Surrogate-model predictions

HfZrO4 (Pc), complex of rhenium on the hafnium site and a Sb_Hf substitution, an ordered alloy by estimated HSE06 (remark: shallow levels aren't counted) → ε(-1/-2) above the valence band maximum 4.67 eV
3C-SiC (F-43m), Cl on C's site next to a vacancy of Si by ML-HSE06 (remark: shallow levels aren't counted) → transition level above valence band (+1/0) 1.61 eV
monoclinic HfO2, As on Hf's site next to Ba on Hf's site by ML-HSE06 (remark: shallow levels aren't counted) → transition level above valence band (-3/-5) 5.35 eV
diamond cubic Si (Fd-3m), interstitial Mn next to interstitial vanadium (V, which isn't a vacancy) by ML-estimated HSE06 (remark: shallow levels aren't counted) → transition level ε(2+/+) measured from the VBM 0.49 eV